# Properties predicted by machine learning for materials that may not exist

NiCo₆Ge (space group Fm3̄m, no. 225) | ML-r2SCAN meta-GGA | rigidity modulus: 72 GPa